Surrogate-model predictions for possibly hypothetical materials:

RbCa₃OsO₆ (R-3c) was studied in ML-DFT (r2SCAN), where its separation of the two highest valence bands in the VBM spin channel equals 0.002 eV.
Within ML-hybrid DFT (HSE06), IrTcO₄ (C2/c) is found to have an estimated fundamental gap including spin–orbit effects of 1.14 eV.
Mg4PdAu2Zn (R-3m) was studied in ML-DFT (r2SCAN), where its bandwidth of hyperbolic dispersion equals 0.000 eV.
non-crystalline B₄₅N₁₉Si₃₆ (mass density 2.458 g cm⁻³) was studied in ML-r2SCAN+rVV10 (remark: a learned potential made the glass; the potential biases the coordination), where its mean coordination number ⟨r⟩ equals 4.2.
Within ML-r2SCAN with HSE06 band edges, a Mg₂Y/6H-SiC(0001) Schottky contact (remark: this method failed a lab check) is found to have a Schottky barrier Φp of 1.99 eV.
Within ML-DFT (r2SCAN), Hf5Mg15Ga6Sb6 (P-62m) is found to have a reflectance at 550 nm of 53.8 %.
Within ML-DFT (r2SCAN), Co₄In₃GaSb₄ (P-43m) is found to have a ρ_calc of 8.07 g/cm^3.
BiAs₃ (R-3m) was studied in ML-r2SCAN+rVV10, where its abs. cross section per particle volume (small sphere in water, 400–700 nm) equals 9.2 μm²/μm³.
Within ML-hybrid DFT (HSE06), the (011) surface of NdInO3 (P-1) (from the bulk band edges) (remark: 4f levels left out) is found to have an E_vac − E_CBM of 2.74 eV.
Within ML-DFT (r2SCAN), Sc₁₀Zn₃FeRu₄ (P-42₁m) is found to have a cell volume per atom of 18.2 Å³/atom.
argentous fluoride (Fm-3m) was studied in ML-DFT (r2SCAN), where its vibrational contribution to the free energy at 600 K equals -202 meV atom⁻¹.
Be₂Si₂NP₃ (C2) was studied in ML-DFT (r2SCAN), where its hydrostatic d coefficient magnitude equals 0.33 pC/N.